Formula & Space group & Method & Fermi-surface rms average of v_F [×10⁵ m/s] \\
\hline
IrOV6 & No. 200 & ML-r2SCAN & 2.40 \\